These calculated values have been blurred a little, so none is exact

approximate HSE06 run on diamond cubic Si, one Pt atom in place of a host Si atom immediately neighbouring a single F interstitial finished: transition level above valence band (+1/0) = 0.85 eV
approximate HSE06 run on polar orthorhombic HfO2 in Pca21, nearest-neighbor pair of a Sc_Hf substitution and N substituting for O finished: ε(+1/0) − E_V = 2.39 eV
approximate HSE06 run on monoclinic ZrO2, La_Zr substitutional defect adjacent to a single C atom replacing O (remark: the host may rearrange around C_O–La_Zr(+5); C_O–La_Zr(+5) may not be converged) finished: transition level above valence band (+5/+3) = 2.76 eV
approximate HSE06 run on 3C-SiC, 1NN complex of O substituting for C with the C monovacancy finished: ε(+4/+3) above the valence band maximum = 0.58 eV